Pd6Au2BBi (R-3)
functional: ML-r2SCAN
interband part of Im ε(ω) at a photon energy of 1.5 eV: 24

Tl2MnTaO6 (I4/m)
functional: ML-r2SCAN+U
B/G: 2.0